formula & method & remark & n-type SBH [eV] \\
\hline
Ni$_3$B contact on ZnO(0001) & ML-r2SCAN with HSE06 band edges & this method failed a lab check & -0.06 \\
VRh$_3$ contact on AlN(000$\bar{1}$) & ML-r2SCAN with HSE06 band edges & this method failed a lab check & 2.44 \\